Source of all values: a machine-learned model estimating the named method's output, not calculations or measurements. Some random noise has been added.

The short answer is that the ML-HSE06 neutral binding energy (referenced to the two isolated neutral defects, positive if pairing is favoured) for an empty O lattice site and a single Zr atom replacing In side by side in In2O3 (Ia-3) is -0.67 eV.
For the defect in germanium made by adding an extra Ta atom between lattice sites to a vacancy decorated with three Sb on adjacent substitutional sites, the ML-HSE06 interstitial binding energy (relative to the existing neutral cluster and a distant neutral interstitial, positive if bound) is about 2.0 eV.
Entry for the complex formed when vanadium at an interstitial site joins a vacancy decorated with four Al on adjacent substitutional sites in germanium: ML-HSE06 sequential binding energy (energy with which the preformed neutral cluster holds one further neutral interstitial) = 2.23 eV.
Next is the defect in Ge made by adding O at an interstitial site to a vacancy decorated with two Sb on adjacent substitutional sites, where ML-HSE06 puts the trapping energy (energy released when the neutral cluster binds one more neutral interstitial) at about 1.6 eV.
Estimated binding energy for one Ag atom in place of a host Ge atom directly beside a single Ga atom replacing Ge in GeO2 (P42/mnm) (remark: all defects neutral) (ML-HSE06): about 0.4 eV.
[ML-HSE06] The neutral-state binding energy for a pair of adjacent defects in polar orthorhombic HfO2 comprising a vacant O site and As substituting for O is 3.43 eV.
If ML-HSE06 is used for the Sb-on-Si substitution and the Sb-on-Ge substitution side by side in SiGe, ordered as zinc blende (the real alloy is random) (remark: all defects neutral), the resulting defect-defect binding energy is about 0.17 eV.
The ML-r2SCAN number for the relaxed film-substrate work of separation of a layer of RuAl(110) on a substrate of tungsten carbide-type MoC(10-10) with Ti at a coverage of 2/3 ML sandwiched between them (remark: not checked against measurements) is about 4.2 J/m².
Turning to the Ti interstitial adjacent to W on a host lattice site in Ge (remark: all defects neutral), the ML-HSE06 defect-pair binding energy amounts to 1.8 eV.
Estimated impurity-modified work of separation for the interface between Nb(110) and Si-ended La2SiO5(010) (X1 oxyorthosilicate structure) containing 12.9 atoms/nm² of P (remark: this method failed a lab check: a work of adhesion's change between two substrates) (ML-r2SCAN+rVV10): 0.6 J/m2.
Note on the complex formed when the Mn_i defect joins a monovacancy with four Zn substituted in its first shell in silicon: interstitial trapping energy (energy before capture minus energy after, neutral charge states throughout) with ML-HSE06 is 2.14 eV.
Here the neutral-pair binding energy for the Li_i defect in the first coordination shell of an interstitial O atom in LaAlO3 (R-3c) is given by ML-HSE06 as 2.73 eV.
Using ML-HSE06, we find that the pair binding energy for the first-neighbour pair formed by Ta occupying one Al site and the O monovacancy in rhombohedral LaAlO3 (remark: all defects neutral) is 0.07 eV.
Going by ML-HSE06, the neutral-pair binding energy for a complex of interstitial N and an interstitial Au atom at nearest-neighbour separation in zircon, ZrSiO4 should be 1.9 eV.
System: the Ag(111)/delafossite-type PdCoO2(01-12) junction incorporating 7.0 atoms of Mn per square nanometre (remark: this method has passed no lab check, and failed one on pairs that react); functional: ML-r2SCAN+rVV10; relaxed separation work: 2.12 J/m2.
Note on the 1NN complex of substitutional N with one Ni atom in place of a host Si atom in silicon: defect-pair binding energy (all species neutral, positive for attraction) with ML-HSE06 is 2.01 eV.
Result for a vacant N site with one Al atom in place of a host Si atom as its nearest neighbour in orthorhombic Si2N2O, ML-HSE06 level, defect-pair binding energy (all species neutral, positive for attraction): 3.0 eV.
